ML-r2SCAN+rVV10 gives monolayer SnS on Cu(100) an unrelaxed work of separation W_sep of 1.10 J/m^2. ML-r2SCAN+rVV10 gives cubic SrF2(110) grown on tetragonal Hf3Ge2(100) (remark: this method failed a lab check) a work per unit area to separate the interface into two free surfaces of 1.32 J/m^2. an ML model of a dielectric-dependent hybrid+SOC gives an YScO3/BaTiO3 heterostructure, strained to CaSnO3 (001) (remark: this method failed a lab check) a hole barrier from YScO3 into BaTiO3 of -0.22 eV. ML-r²SCAN predicts that orthorhombic ordered Zn0.25Cd0.75Sb2 in F222 (remark: without LO-TO splitting) has an ω_max(Γ) of 190 cm^-1. an ML model of a dielectric-dependent hybrid+SOC predicts that a PbSn0.75Zr0.25O3/PbGe0.75Hf0.25O3 heterostructure, strained to PbSnO3 (001) (remark: this method failed a lab check) has a hole barrier from PbZr0.25Sn0.75O3 into PbHf0.25Ge0.75O3 of -0.14 eV. ML-r2SCAN+rVV10 predicts that orthorhombic PtO2(110) grown on tetragonal PdSe(001) (remark: this method failed a lab check) has a work per unit area to separate the interface into two free surfaces of 1.41 J/m^2. ML-DD-r2SCANH with spin-orbit coupling gives Pb2CuScO4 in P4/mmm a predicted bandgap of 1.78 eV. ML-r2SCAN+D3 predicts that amorphous As27Ge12Sb14Se42Te5 (remark: a learned potential made the glass) has a predicted band gap excluding tail states of 1.46 eV. ML-r²SCAN predicts that the GaN(0001)–TaMoN interface has an interfacial energy of -0.23 J/m^2. ML-r²SCAN predicts that cubic Ag3SnC in Pm-3m has a bulk modulus B0 of 100 GPa. ML-r2SCAN+rVV10 with HSE06 band edges gives cubic GaAs(100) with a rhombohedral LaCuO2(01-12) overlayer, lattice match 2 a hole barrier from LaCuO2 into GaAs of -2.04 eV. ML-r²SCAN gives the LaTl/ZrO2 interface (remark: a learned potential made the glass) an unrelaxed work of separation of 3.04 J/m^2. ML-r²SCAN predicts that the (110) surface of LiPtAl2 in Fm-3m has an E_surf of 1.30 J/m^2. ML-r²SCAN predicts that cubic Mg2Sb2O7 in Fd-3m has an electron effective mass m* of 0.29 m0. ML-r2SCAN+rVV10 with HSE06 band edges predicts that tetragonal InGaAs2(112) [zincblende (110)] with a cubic CdTe(100) overlayer has a hole barrier from CdTe into InGaAs2 of -0.32 eV. ML-r2SCAN+rVV10 with HSE06 band edges predicts that monolayer PbI2 on Ni(100) (remark: this method failed a lab check) has a Schottky barrier to the conduction band of 1.00 eV.